F8 Hf1 Sn2 (C2/m, No. 12)
functional: ML-r2SCAN+rVV10
remark: without LO-TO splitting
highest optical phonon frequency at Γ: 586 cm-1